Within ML-HSE06 + SOC, the In0.625Al0.375As0.4375Sb0.5625/MgTe0.75Se0.25 interface, (001) orientation, at the in-plane lattice constant of In0.6875Al0.3125Sb (remark: this method failed a lab check) is found to have a hole barrier from the first layer into the second of 1.2 eV. Within ML-r2SCAN, the TiIr3/SiGe(001) interface is found to have an interface energy of 0.2 J/m².